compound & space group & system & functional & remark & result \\
\hline
SnFe$_{2}$LaO$_{6}$ & No. 1 & - & ML-r2SCAN & - & mean linear thermal expansion at 300 K 8.0 ppm/K \\
V$_{2}$Sc$_{5}$C$_{7}$ & No. 65 & - & ML-r2SCAN & - & plasma frequency 2.27 eV \\
AgMgF3 & Pnma & - & ML-r2SCAN & - & electronic permittivity by r2SCAN 2.56 \\
P$_{2}$O$_{4}$LaF$_{5}$ & No. 2 & - & ML-r2SCAN+rVV10 & - & formation energy -3.11 eV per atom \\
AlCaO$_{2}$ & No. 7 & - & ML-r2SCAN & - & formation energy -2.98 eV per atom \\
HfRh$_{2}$Sr$_{4}$O$_{9}$ & No. 150 & - & ML-r2SCAN & - & static dielectric constant 14.7 \\
Pm-3m ZrRh3(110) on Cmcm Ta3N5(001) & - & - & ML-r2SCAN+rVV10 with HSE06 band edges & this method failed a lab check & electron barrier 0.39 eV \\
GaSb/In$_{0.875}$Al$_{0.125}$As$_{0.375}$P$_{0.625}$ interface on InP(001) & - & - & ML-HSE06 + spin-orbit coupling & this method failed a lab check & electron barrier from the first layer into the second -0.56 eV \\
Bi$_{3}$Nd$_{2}$Ba$_{2}$(11$\bar{2}$0) surface & No. 166 & - & ML-r2SCAN+rVV10 & - & work function 3.13 eV \\
K$_{4}$Ag$_{2}$GePbF$_{16}$ & No. 139 & - & ML-r2SCAN+U & - & formation energy -2.43 eV per atom \\
AlGaAs (43.75% Al)/GaAsP (37.5% P) interface on CdS$_{0.5}$Te$_{0.5}$(001) & - & - & ML-HSE06 + spin-orbit coupling & this method failed a lab check & electron barrier from the first layer into the second -0.25 eV \\
Al$_{5}$AsP$_{4}$ & No. 36 & Ni replacing P & an ML model of the study of a defect (r2SCAN+rVV10, against HSE06's band edges) & further charges may be stable & defect's formation energy in mid-gap, under the growth that favours it 2.46 eV \\